Learned estimates of DFT results for real and hypothetical materials

crystal  space group  system  theory  remark  result
Sr2P2O7  C2/m  (021)-oriented surface  ML-r2SCAN meta-GGA  -  γ_surf 0.66 J/m^2
ferroelectric orthorhombic HfO2 (210) contacted by tetragonal Pt2Si (100)  -  -  ML-r2SCAN+rVV10 with HSE06 band edges  this method failed a lab check  n-type SBH 2.61 eV
La2SeS2  Pnma  at 300 K  ML-r2SCAN+rVV10  -  isotope-pure lattice thermal conductivity (LTC) 2.46 W/mK
Mg2PtO4  Pbca  (001) surface  ML-r2SCAN meta-GGA  -  ionization potential 5.18 eV
InAl4MnSrSe8S  C2/m  -  ML-r2SCAN+rVV10  -  mh* 1.91 mₑ
HgK3Cl5  I4/mcm  -  ML-HSE06 hybrid DFT  -  predicted band gap 3.91 eV
AlIn4Sc5  P4/mmm  V_In migration, path: the easiest  ML-r2SCAN on a learned potential's paths  -  diffusion energy barrier 0.88 eV
suzukiite (VBaSi2O7)  -  -  ML-r2SCAN meta-GGA  -  predicted band gap 1.97 eV
monolayer BiOCl on Cd(0001)  -  -  ML-r2SCAN+rVV10 with HSE06 band edges  this method failed a lab check  n-type SBH -0.36 eV
MgAl5Ga5O16  P-3  -  ML-r2SCAN+rVV10  -  shear elastic modulus 104 GPa
AlAs/In0.4375Al0.5625As0.875Sb0.125 on Ge(001)  -  -  ML-HSE06 + SOC  this method failed a lab check  valence band offset Ev(AlAs) − Ev(In0.4375Al0.5625As0.875Sb0.125) -0.64 eV
Sr3Pd7Ga2  R-3m  -  ML-r2SCAN meta-GGA  -  formation energy per atom -0.72 eV/atom
W2Nb3SiB2  Fmm2  (100)-oriented surface  ML-RPBE  -  oxygen adsorption energy calculated with the RPBE functional -1.91 eV
ZnHgMg30Se31  Cm  -  ML-r2SCAN+rVV10  -  predicted band gap 2.15 eV
ScAl3(BO3)4  R32  -  ML-HSE06 hybrid DFT  -  predicted band gap 6.68 eV
IrPd2Al2  Cmmm  -  ML-r2SCAN meta-GGA  -  room-temperature resistivity 6.6 micro-ohm cm
monolayer PtTe2 on VTe2  -  -  ML-r2SCAN+rVV10  -  ideal work of separation (unrelaxed) 0.30 J/m^2
amorphous SiO2/HfO2 with a mixed-oxide dipole layer (75% Ca, 25% Dy)  -  -  ML-r2SCAN meta-GGA  a learned potential made the glass; this method failed a lab check; the HfO2 is largely crystalline  threshold voltage shift -0.770 V
Ge7SiO16  Fmmm  -  ML-r2SCAN meta-GGA  without LO-TO splitting  highest optical phonon frequency at Γ 875 cm-1
Si4Ni3Sn9Ge8  P4mm  (101)-oriented surface  ML-RPBE  -  oxygen adsorption energy calculated with the RPBE functional -0.29 eV
BaIrAl  P213  -  ML-r2SCAN+rVV10  -  formation energy per atom -0.55 eV/atom
MoOsIrCo  P2/m  -  ML-DFT-LDA  -  incompressibility 358 GPa
Ga3Zn2Ca3  Cmcm  -  ML-r2SCAN meta-GGA  -  formation energy per atom -0.47 eV/atom
AuAgPd4  C2/m  (001)-oriented surface  ML-r2SCAN meta-GGA  -  work function φ 4.92 eV
TiYP2  R-3m  -  ML-r2SCAN meta-GGA  -  direction-averaged coefficient of linear thermal expansion (CLTE) at 300 K 9.6 ×10⁻⁶ K⁻¹
Y3LiSiS7  P63  -  ML-r2SCANh  -  predicted band gap 3.17 eV
NiYKSe2S  Cmcm  (011)-oriented surface, from the bulk band edges  ML-r2SCAN meta-GGA  -  ionization potential 5.10 eV
Y2CaTe4  R-3m  (0001)-oriented surface, from the bulk band edges  ML-HSE06 hybrid DFT  -  ionization potential 6.17 eV
amorphous Ta0.5Si0.35Y0.15OxNy (N/(N+O) = 0.33)  -  -  ML-HSE06 hybrid DFT  a learned potential made the glass  predicted gap with tail states 3.48 eV
Th2Zn6Lu2O6Se7  P-4m2  (100)-oriented surface  ML-r2SCAN meta-GGA  -  ionization potential 5.08 eV
Nb0.7Zr0.3O2.35–Si interface  -  -  ML-r2SCAN with hybrid band edges  a learned potential made the glass; this method failed a lab check  CBO (Nb0.7Zr0.3O2.35 relative to Si) 0.33 eV
Rb3BaLa3Si3Bi2Te16  P-1  -  ML-HSE06 hybrid DFT  -  predicted band gap 1.70 eV